formula; symmetry; case; method; remark; result
Ca5Sn2As6; Pbam; Ca migration by the vacancy mechanism, charge: 2, path: the easiest; ML-HSE06 on a learned potential's paths; -; E_m 0.55 eV
Ta2O5-Al2O3-ZnO-ZrO2 glass (molar ratio 70.3:9.9:12.6:7.2); -; -; ML-r2SCAN with HSE06's shift; "a learned potential made the glass; this method failed a lab check"; estimated optical band gap (Tauc) 4.73 eV
cadmium selenide (CdSe); P6_3mc; -; ML-r2SCAN; -; high-frequency dielectric constant ε_∞ (r2SCAN) 6.40
IrSi–4H-SiC(000-1) interface; -; -; ML-r2SCAN with HSE06 band edges; this method failed a lab check; φ_Bn 1.57 eV
Pnma MoGe2(100) on R-3m RbSmSe2(10-14); -; -; ML-r2SCAN+rVV10; this method failed a lab check; work per unit area to separate the interface into two free surfaces 0.85 J m-2
Ge3PRu3; P4mm; (103) surface; ML-r2SCAN; -; electron work function 4.72 eV
Zn0.625Cd0.375S0.375Te0.625/CdSTe (18.75% Te) heterojunction (substrate: GaP0.125Sb0.875(001)); -; -; ML-HSE06 with spin–orbit coupling; this method failed a lab check; band offset CBM(second layer) − CBM(first layer) -0.56 eV
KCo2Cr3S8; C2/m; Nb on Cr's site; ML-HSE06; further charges may be stable; (0/1−) thermodynamic transition level above the valence band edge 1.69 eV
boron monosulfide (BS); R-3m; nitrogen substitutional on sulfur; ML-HSE06; further charges may be stable; (0/1−) thermodynamic transition level above the valence band edge 0.68 eV
indium(III) arsenate (InAsO4); P3_121; (01-12)-oriented surface, from the bulk band edges; ML-r2SCAN; -; IP 8.54 eV
LaMg3P3; P6_3/mmc; -; ML-HSE06; -; electronic contribution to the dielectric constant 7.94
P-3m1 PtSe2(0001) on Fm-3m MgO(100), fit 2; -; -; ML-r2SCAN+rVV10 with HSE06 band edges; this method failed a lab check; φ_Bn 4.94 eV
SrLaNb2O3N3; P1; -; ML-r2SCAN; -; bulk elastic modulus 157 GPa
amorphous Ge38Se38Te24; -; -; ML-r2SCAN+rVV10; a learned potential made the glass; formation energy per atom (E_form) -0.08 eV atom⁻¹
Fm-3m HoAs(100)/I4/mmm In(001) junction, fit 2; -; -; ML-r2SCAN+rVV10; this method failed a lab check; work per unit area to separate the interface into two free surfaces 0.89 J m-2
amorphous Al45Si43Bi12 oxide; -; -; ML-r2SCAN with HSE06's shift; "a learned potential made the glass; this method failed a lab check"; estimated optical band gap (Tauc) 4.92 eV
non-crystalline Co40Fe37P23; -; -; ML-r2SCAN; a learned potential made the glass; ρ 7.53 g/cm^3
Y2SnNOF11; P1; -; ML-r2SCAN+rVV10; -; electron band mass 23.1 m0
a-Al2O3/CuRe interface; -; -; ML-r2SCAN; a learned potential made the glass; unrelaxed W_ad 1.29 J m-2
Ta(PO4)2; Pnma; (001) surface; ML-r2SCAN; -; surface energy 0.46 J m-2
Nb2O5-B2O3-Al2O3 glass (molar ratio 69:17:14); -; -; ML-r2SCAN+rVV10; a learned potential made the glass; formation energy per atom (E_form) -2.82 eV atom⁻¹
ZrIr5P2; Immm; -; ML-r2SCAN; -; modulus of elasticity in shear 107 GPa
NiAl2S4; P-3m1; cobalt substitutional on nickel; ML-r2SCAN+rVV10 with HSE06 band edges; further charges may be stable; (0/1−) thermodynamic transition level above the valence band edge 1.86 eV
Cs2Rb4O(100) surface; I4/mmm; -; ML-r2SCAN; -; surface energy 0.06 J m-2